Estimates from a network trained on simulations for known or invented materials:

We ran ML-HSE06 on amorphous Sr47Si46Ti7 oxide (remark: a learned potential made the glass) and found that its predicted E$_{gap}$ (incl. tail states) is 4.93 eV.

We ran ML-r²SCAN+D3 on a-Te-Se-Ge-Si (28 at.% Se, 19 at.% Ge and 10 at.% Si, balance Te) (remark: a learned potential made the glass) and found that its predicted band gap E$_g$ excluding band-tail states is 1.20 eV.

When a-S-Si (28 at.% Si, balance S) is calculated with ML-HSE06 (remark: a learned potential made the glass), the predicted band gap E$_g$ excluding band-tail states is 3.84 eV.

We ran ML-HSE06 on amorphous Al85Si15 oxide (remark: a learned potential made the glass) and found that its predicted E$_{gap}$ (incl. tail states) is 5.35 eV.

When a-Te-Ge-Ga (33 at.% Ge and 16 at.% Ga, balance Te) is calculated with ML-HSE06 (remark: a learned potential made the glass), the predicted band gap E$_g$ excluding band-tail states is 1.41 eV.

We ran ML-r2SCAN on a-YAlLaON (21.6 at.% Y, 18.1 at.% Al, 4.4 at.% La, 35.8 at.% O and 20.1 at.% N) (remark: a learned potential made the glass) and found that its predicted E$_{gap}$ (incl. tail states) is 2.81 eV.

When a-Se-Ge-Te-As-Ga (24 at.% Ge, 23 at.% Te, 15 at.% As and 13 at.% Ga, balance Se) is calculated with ML-HSE06 (remark: a learned potential made the glass), the predicted band gap E$_g$ excluding band-tail states is 1.65 eV.

We ran ML-HSE06 on amorphous Ge22Si17Sb12Te17Se32 (remark: a learned potential made the glass) and found that its predicted band gap E$_g$ excluding band-tail states is 1.68 eV.

We ran ML-r²SCAN+D3 on a-Sb-Si (18 at.% Si, balance Sb) (remark: a learned potential made the glass) and found that its predicted band gap E$_g$ excluding band-tail states is 1.10 eV.

We ran ML-r2SCAN on amorphous Mg48Si28Al24 oxide (remark: a learned potential made the glass) and found that its predicted E$_{gap}$ (incl. tail states) is 4.06 eV.

When a-GeAs (atomic ratio Ge:As = 30:70) is calculated with ML-r²SCAN+D3 (remark: a learned potential made the glass), the predicted band gap E$_g$ excluding band-tail states is 1.33 eV.

We ran ML-HSE06 on a-S-Sb-Si (40 at.% Sb and 15 at.% Si, balance S) (remark: a learned potential made the glass) and found that its predicted band gap E$_g$ excluding band-tail states is 1.95 eV.